Nb$_{2}$Cr$_{2}$C$_{3}$ in #166
functional: ML-r2SCAN, quasi-harmonic to first order
r²SCAN orientation-averaged coefficient of linear thermal expansion at 300 K: 5.7 ×10⁻⁶ K⁻¹

Re-doped Ti at 800 K
functional: ML-r2SCAN meta-GGA
grain boundary segregation free energy: -0.44 eV

K3Rb4Li2Tl9F18 in C2/m
functional: ML-HSE06 hybrid DFT
estimated E$_{g}$: 4.11 eV

Dy$_{5}$S$_{4}$F$_{7}$ in #87
functional: ML-r2SCAN+rVV10
hole mass: 0.97 mₑ

film of YSF(10$\bar{1}$0) [P6$_{3}$/mmc] on GaSb(110) [F$\bar{4}$3m]
functional: ML-r2SCAN+rVV10 with HSE06 band edges
valence band step from GaSb to YSF: -2.59 eV

GaSbS in #52
functional: ML-r2SCAN+rVV10
estimated E$_{g}$: 1.51 eV

Lu$_{2}$HgSiO$_{6}$ in #2
functional: ML-r2SCAN meta-GGA
incompressibility: 126 GPa

TaN(100)–monolayer SnO interface
functional: ML-r2SCAN+rVV10 with HSE06 band edges
remark: this method failed a lab check
n-type SBH: 1.52 eV

CaHg$_{3}$Te$_{4}$ in #215, (111) face
functional: ML-r2SCAN+rVV10
IP: 5.34 eV

film of NaYS$_{2}$(0001) [R$\bar{3}$m] on BaHCl(001) [P4/nmm]
functional: ML-r2SCAN+rVV10 with HSE06 band edges
valence band step from BaHCl to NaYS$_{2}$: 1.51 eV

interface of KTaO$_{3}$ with Ca$_{x}$Pb$_{1-x}$TiO$_{3}$ (x = 0.5), coherently strained to (001)-oriented LaScO$_{3}$
functional: an ML model of a dielectric-dependent hybrid + spin-orbit coupling
remark: this method failed a lab check
conduction band step from KTaO$_{3}$ to Ca$_{0.5}$Pb$_{0.5}$TiO$_{3}$: -0.18 eV

ordered MgTe$_{0.2}$S$_{0.8}$ in #119, native S interstitial, in the growth that favours it most
functional: ML-r2SCAN+rVV10 with HSE06 band edges
remark: further charges may be stable
defect formation energy with E$_{F}$ halfway between the VBM and CBM: 2.23 eV

Bi(01$\bar{1}$2)–monolayer MoSi$_{2}$N$_{4}$ interface
functional: ML-r2SCAN+rVV10 with HSE06 band edges
remark: this method failed a lab check
n-type SBH: 0.38 eV

FrGdS$_{2}$ in #166, substitutional Cl impurity at the S site
functional: ML-r2SCAN+rVV10 with HSE06 band edges
remark: further charges may be stable
donor level (+/0) above E$_{v}$: 2.97 eV

La$_{2}$CuBiO$_{6}$ in #14, (121) face
functional: ML-r2SCAN meta-GGA
surface formation energy: 0.75 J m⁻²

neodymium dititanate in #12, Nd vacancy migration, ion charge: 3, path: the easiest
functional: ML-r2SCAN on a learned potential's paths
diffusion energy barrier: 1.70 eV

Sb$_{2}$In$_{4}$S$_{9}$ in #165
functional: ML-r2SCAN meta-GGA
incompressibility: 72 GPa

a-HfO$_{2}$–Ir$_{3}$Ni interface, with 7 O/nm² at the interface
functional: ML-r2SCAN meta-GGA
remark: a learned potential made the glass
W$_{sep}$ (unrelaxed): 1.97 J m⁻²

Zr$_{2}$SiN$_{4}$ in #187
functional: ML-r2SCAN meta-GGA
E$_{form}$: -1.42 eV per atom

K3NbTe4 in P-421c, (101) surface
functional: ML-r2SCAN+rVV10
IP: 4.33 eV

SrSnB$_{2}$Se$_{6}$ in #148
functional: ML-r2SCAN meta-GGA
hole mass: 1.06 mₑ

a-Ge$_{39}$S$_{31}$Se$_{6}$Si$_{24}$
functional: ML-r2SCAN+D3
remark: a learned potential made the glass
ΔE$_{form}$: -0.15 eV per atom

a-Ti$_{0.76}$Si$_{0.15}$Hf$_{0.09}$O$_{2}$
functional: ML-r2SCAN+rVV10
remark: a learned potential made the glass
E-modulus: 114 GPa

Ca$_{2}$CdSnSe$_{5}$ in #36
functional: ML-r2SCAN meta-GGA
remark: without LO-TO splitting
ω$_{max}$(Γ): 264 cm⁻¹

Si$_{2}$N$_{2}$O(010) [Cmc2$_{1}$] contacted by Cu(111) [Fm$\bar{3}$m]
functional: ML-r2SCAN+rVV10 with HSE06 band edges
remark: this method failed a lab check
n-type SBH: 4.29 eV

a-SiO$_{2}$/a-HfO$_{2}$ interface with W–Pr oxide interlayer (cation ratio 50:50)
functional: ML-r2SCAN meta-GGA
remark: a learned potential made the glass; this method failed a lab check; the HfO2 is largely crystalline
threshold voltage shift ΔV$_{th}$: -0.375 V

Ta$_{3}$Si in #221
functional: ML-r2SCAN+rVV10, quasi-harmonic to first order
r²SCAN orientation-averaged coefficient of linear thermal expansion at 300 K: 6.5 ×10⁻⁶ K⁻¹

LaPd$_{2}$Bi$_{2}$ in #11
functional: ML-r2SCAN meta-GGA
ω$_{p}$: 3.48 eV

Rb$_{4}$TcO$_{4}$ in #12, (20$\bar{1}$) face
functional: ML-RPBE
ΔE_H (RPBE): -0.29 eV

MnFeAl4N6 in R3m, (01-12) surface
functional: ML-DFT (PBEsol)
surface formation energy: 2.05 J m⁻²

CsNaCa$_{4}$SiP$_{2}$ in #10, (001) face
functional: ML-r2SCAN meta-GGA
IP: 1.46 eV

RaSb4O11 in P6322
functional: ML-r2SCAN meta-GGA
average linear thermal expansion coefficient at 300 K: 3.9 ×10⁻⁶ K⁻¹